# Approximate values from a learned model (not first-principles results)

When Li on La's site in La3LiSiS7 [P-1] is calculated with ML-HSE (remark: further charges may be stable), the transition level above valence band (0/-1) is 0.72 eV.
We ran ML-r²SCAN on Ba4PbO6 [Cmce] and found that its shear modulus is 33.5 GPa.